Surrogate-model predictions for real and hypothetical materials (not simulated directly)

Formula & Symmetry & Case & Functional & Migration barrier [eV] \\
\hline
LaSiAs$_{3}$ & P2$_{1}$/c & vacancy-mediated La self-diffusion, ion charge: 3, path: the easiest & ML-HSE06 on a learned potential's paths & 1.52 \\